Estimated by a model fitted to DFT

{"compound": "anatase TiO2", "system": "Zn_Ti-N_i pair", "method": "ML-predicted HSE06", "binding energy (positive if they attract) (between neutral defects) [eV]": 3.24}
{"compound": "Hf0.5Zr0.5O2 in hafnia's polar orthorhombic form, with Hf and Zr in alternate (001) planes", "system": "Ta-on-Hf substitution paired with the N interstitial at nearest-neighbour distance", "method": "ML-estimated HSE06", "binding energy (attraction positive) for Ta_Hf(0) + N_i(-1) → Ta_Hf–N_i(-1) [eV]": 0.37}
{"compound": "monoclinic HfO2", "system": "F substituting for O with substitutional P on the Hf site as its nearest neighbour", "method": "surrogate HSE06", "binding energy evaluated at mid-gap [eV]": 0.23}
{"compound": "cubic BN", "system": "C_B-In_B complex", "method": "surrogate HSE06", "remark": "shallow levels aren't counted", "+1/-1 charge-state transition energy above the VBM [eV]": 4.83}
{"compound": "4H-SiC", "space_group": "P63mc", "system": "Ga on Si's site next to vanadium (V, which isn't a vacancy) on Si's site", "method": "estimated HSE06 hybrid DFT", "binding energy of the complex for neutral defects (isolated defects minus complex) [eV]": 1.47}
{"compound": "monoclinic Ga2O3", "system": "first-neighbour pair formed by the La_Ga substitutional defect and the V_Ga defect", "method": "ML-predicted HSE06", "remark": "shallow levels aren't counted", "transition level below conduction band (+1/0) [eV]": 2.88}
{"compound": "θ-Al2O3", "system": "S occupying one O site paired with a single C interstitial at nearest-neighbour distance", "method": "estimated HSE06", "binding energy (positive if they attract) (S_O(+1) + C_i(+2) → S_O–C_i(+3)) [eV]": 0.3}
{"compound": "alpha-quartz SiO2", "space_group": "P3221", "system": "nearest-neighbor pair of a Zn atom occupying a Si site and C substituting for Si", "method": "ML-HSE06", "binding energy of the neutral pair [eV]": 1.32}
{"compound": "zinc-blende GaAs", "space_group": "F-43m", "system": "La substituting for Ga paired with a missing Ga atom", "method": "ML-HSE06", "remark": "shallow levels aren't counted", "ε(0/-1) − E_V [eV]": 0.26}
{"compound": "SnO", "space_group": "P4/nmm", "system": "interstitial Co diffusion, tetragonal, charge +3", "method": "ML-predicted r2SCAN", "kinetic barrier to long-range diffusion [eV]": 1.02}
{"compound": "β-Si3N4", "system": "vacant nitrogen site beside silver on the silicon site", "method": "ML-estimated HSE06", "complex binding energy with E_F at mid-gap [eV]": 4.46}
{"compound": "ZrO2", "system": "diffusing Fe interstitials in charge state 0, tetragonal", "method": "ML-HSE06", "long-range migration barrier [eV]": 1.59}